Estimated by a model fitted to DFT

TaAs (101) on a Ti2AlN (0001) substrate / ML-r²SCAN+rVV10 / separation work 4.11 J/m^2
Y2C (10-14) on a NaF (100) substrate / ML-r²SCAN+rVV10 (remark: this method failed a lab check: work of separation) / separation work 0.52 J/m^2
NbTe2 (20-1) on a SiS2 (100) substrate / ML-r²SCAN+rVV10 (remark: this method failed a lab check: work of separation) / separation work 0.15 J/m^2
P63mc ZnO(11-20) on P63/mmc MoSe2(0001) / ML-r²SCAN+rVV10 / separation work 0.45 J/m^2